Surrogate-model predictions for materials that may not exist:

ML-HSE06+D3 run on ZnAg2SiPo3S (space group Cm, #8) finished: formation energy = -0.11 eV per atom